# Estimates from a network trained on simulations for real and hypothetical materials

We ran ML-r2SCAN+rVV10 on CoSe$_{2}$Br$_{12}$ (C2/m) and found that its predicted least direct gap is 0.96 eV.
When Ni3(BO3)2 (Pnnm) is calculated with ML-GW (G0W0 from r2SCAN), the predicted least direct gap is 4.53 eV.
When Bi4O4SeBr2 (I4/mmm) is calculated with ML-HSE06, the predicted least direct gap is 2.17 eV.
We ran ML-r2SCAN+rVV10 on Ba$_{8}$P$_{5}$H (I$\bar{4}$) and found that its predicted least direct gap is 1.51 eV.
We ran ML-HSE06 on RbLa2InSe4 (P-6m2) and found that its predicted least direct gap is 2.59 eV.
When LiTi$_{2}$GaRu$_{2}$Ir$_{3}$Al$_{2}$Si (Imm2) is calculated with ML-r²SCAN, the predicted least direct gap is 0.54 eV.
We ran ML-r2SCAN+U on BaLiVF$_{7}$ (P2$_{1}$/c) and found that its predicted least direct gap is 1.56 eV.
When Tl2SnGeCl6 (Cm) is calculated with ML-HSE06, the predicted least direct gap is 3.61 eV.
We ran ML-HSE06 on FrK5Cl6 (C2/m) and found that its predicted least direct gap is 6.32 eV.
We ran ML-r2SCAN+U on Ra$_{2}$CoAlSe$_{5}$ (P1) and found that its predicted least direct gap is 0.75 eV.
When Ba2SrGaO6 (P-1) is calculated with ML-HSE06, the predicted least direct gap is 3.47 eV.
When Cs2HgGeTe4 (Fddd) is calculated with ML-r2SCAN+rVV10, the predicted least direct gap is 0.99 eV.